Estimates, from a fitted model

ML-estimated highest phonon frequency [cm⁻¹]:
KFeBr4, 270
Ba2SrSO6, 1000
Ba5Cr5O13, 690
CaYO(FeO3), 680
BaSb2P2Fe4, 400
Mn0.9H2Fe0.1O2, 3300
NaVH8O7, 2900
CsAuS5 (Ibam, #72), 470
CeSi3P5, 530
LuZnO3, 660
Sr1.8Ca0.2Mn0.74Co0.25Se0.9O6, 840
GdFe2O2 (Fddd, #70), 500
Ca2ScFeO5, 720
Lu3SnC (Pm-3m), 420
CeNi2P2, 380
Ge0.91Si0.09O2, 1000